These calculated values have been blurred a little, so none is exact

Compound	Symmetry	System	Method	Remark	Result
BN	P63/mmc	H migration by the interstitial mechanism, hexagonal, charge -1	approximate r2SCAN	-	migration barrier (within the (0 0 1) plane) 0.45 eV
Al2O3	-	La(Al) diffusing via V(Al) with charge -3, θ-phase	approximate r2SCAN	The r2SCAN search in the smaller supercell gave a path whose top lies 0.3 eV above this path's highest saddle in that same cell	long-range migration barrier (along [0 1 0]) 2.92 eV
TiN	Fm-3m	migration of interstitial H, rock-salt	approximate r2SCAN	-	migration enthalpy (in all three dimensions) 0.67 eV
ZnSe	F-43m	In migration by the interstitial mechanism, zinc-blende, charge +3	approximate r2SCAN	-	migration barrier (in all three dimensions) 1.9 eV
La2O3	P-3m1	interstitial Si diffusion, hexagonal, charge 0	approximate r2SCAN	-	migration energy (within the (0 0 1) plane) 0.89 eV
InGaAs2	P-4m2	migration of interstitial Fe, ordered zinc-blende, charge +1, unpaired electrons: 3	approximate r2SCAN	The search reached its limit of time before it had tried every likely hop, so a lower path is likelier than usual	long-range migration barrier (within the (0 0 1) plane) 0.19 eV
Ga2O3	C2/m	Mn migration by the interstitial mechanism, β-phase, charge +2, unpaired electrons: 5	approximate r2SCAN	-	kinetic barrier to long-range diffusion (along [0 1 0]) 0.28 eV
GeO2	-	diffusing P interstitials in charge state +5, rutile	approximate r2SCAN	r2SCAN's barrier changed by +0.40 eV from the smaller supercell to the larger, so it may not be converged in the cell's size	migration energy (along [0 0 1]) 1.41 eV
C	Fd-3m	W migration by the interstitial mechanism, diamond-cubic, charge 0	approximate HSE06	-	migration enthalpy (in all three dimensions) 4.27 eV
HfZrO4	Pc	+3 state of N atom at an interstitial site, ordered ferroelectric	approximate HSE06	-	activation energy for migration (along [1 -1 0]) 1.02 eV
Cu	Fm-3m	vacancy-assisted Ru on Cu sites (with V_Cu), fcc	approximate r2SCAN	-	hopping barrier for long-range diffusion (in all three dimensions) 1.21 eV
anatase TiO2	-	interstitially diffusing Sb with charge +5	approximate r2SCAN	In r2SCAN a form with the displaced host atom further from the guest, or the host further rearranged, lies up to 0.4 eV below the lowest compact form	migration barrier (in all three dimensions) 2.24 eV
wurtzite ZnO	-	B_i carrying total charge +3	approximate HSE06	-	diffusion barrier (within the (0 0 1) plane) 1.27 eV
WSe2	-	interstitially diffusing Br [+1], bulk 2H	approximate r2SCAN	-	migration barrier (within the (0 0 1) plane) 0.41 eV
BeO	-	interstitial Ni carrying total charge +2, wurtzite, unpaired electrons: 2	approximate r2SCAN	-	migration energy (within the (0 0 1) plane) 0.85 eV
Si2N2O	Cmc21	Cl migration by the interstitial mechanism, orthorhombic, charge -1	approximate r2SCAN	-	migration enthalpy (along [0 0 1]) 0.62 eV